# Values estimated by a neural network for known or invented materials

When Ni7Ge (Fm-3m) is calculated with ML-r2SCAN, the α_V/3 at 300 K is 11.9 10⁻⁶/K. We ran ML-r²SCAN+rVV10, quasi-harmonic to first order on Sr5P8 (C2/m) and found that its α_V/3 at 300 K (r2SCAN) is 12.2 10⁻⁶/K.